# Surrogate-model predictions for known or invented materials (not simulated directly)

ML-r²SCAN predicts that tetragonal Ba₂Th₄Sn₃Bi [P4̄m2] has an unscreened Drude plasma energy of 2.22 eV.
ML-r²SCAN predicts that trigonal Sc₃AgIn₈ [P3m1] has an unscreened Drude plasma energy of 3.19 eV.
ML-r²SCAN gives tetragonal MgCdCu₆Ni₄ [I4/mmm] an unscreened Drude plasma energy of 4.94 eV.
ML-r²SCAN predicts that orthorhombic Ca₇Y₃N₂ [Cmmm] has an unscreened Drude plasma energy of 2.03 eV.